Compound & Symmetry & System & Method & Remark & Result \\
\hline
tetragonal LiTlSe$_2$ & I4$_1$/a, no. 88 & - & ML-r²SCAN & - & r2SCAN electronic dielectric constant 7.0 \\
amorphous Si44Al39La17 oxynitride with 24% N & - & - & an ML model of a learned potential & - & ρ 3.5 g/cc \\
Fe$_{54}$Ni$_{32}$P$_{14}$ metallic glass & - & - & ML-r²SCAN & a learned potential made the glass & formation energy per atom (E$_{form}$) -0.1 eV per atom \\
CaPt2P3 & P21/c & Se on P's site & ML-HSE06 & further charges may be stable & (+/0) charge transition level above the VBM 0.4 eV \\
triclinic Li$_3$Y$_3$ZrSe$_8$ & P$\bar{1}$, no. 2 & - & ML-r2SCAN and r2SCAN+rVV10 & - & clamped-ion dielectric permittivity ε(∞) 6.7 \\
a-Co$_{39}$Ta$_7$Si$_{48}$B$_6$ & - & - & ML-r²SCAN & a learned potential made the glass; the modulus is about 15% above a fully relaxed glass's & Young modulus 186 GPa \\
Na2Li2NpGe4Cl16 & Imm2 & - & ML-HSE06 & - & predicted band gap 2.2 eV \\
YAg/c-BN (001) Schottky contact & - & - & ML-r²SCAN & - & interfacial energy 2.0 J/m2 \\